AgKHgGeTe₄ [No. 82]
functional: ML-HSE06+SOC
hole effective mass: 0.42 m_0

V₃Sb(PO₄)₆ [No. 146]
functional: ML-r2SCAN meta-GGA
hole effective mass: 22.4 m_0

RbTlCd₂F₈ [No. 82]
functional: ML-r2SCAN meta-GGA
hole effective mass: 8.6 m_0

RbTl₂BiBr₆ [No. 146]
functional: ML-r2SCAN+rVV10
hole effective mass: 3.4 m_0

Rb2OsF6 [Pm]
functional: ML-r2SCAN meta-GGA
hole effective mass: 26.8 m_0

Sr3CaS4 [C2/m]
functional: ML-r2SCAN+rVV10
hole effective mass: 0.93 m_0

K9IBr2O3 [P63/mmc]
functional: ML-r2SCAN+rVV10
hole effective mass: 7.6 m_0

K₃Rb₃TlInBr₈ [No. 1]
functional: ML-r2SCAN+rVV10
hole effective mass: 5.3 m_0

N₁₆H₁₂F₂OS [No. 4]
functional: ML-r2SCAN+rVV10
hole effective mass: 16.7 m_0

RuIF₆ [No. 15]
functional: ML-r2SCAN+rVV10
hole effective mass: 13.3 m_0

MnFeI₂Cl₂ [No. 1]
functional: ML-r2SCAN+U+rVV10
hole effective mass: 3.9 m_0

C₂₀H₁₂FeN₈Ge [No. 2]
functional: ML-r2SCAN+rVV10
hole effective mass: 9.1 m_0